Estimates from a network trained on simulations (not first-principles results).

With ML-r2SCAN, we obtain for F2Ga2O4Sn (R3c, No. 161) (at 300 K) an isotopically pure lattice thermal conductivity of 9.1 W/(m K).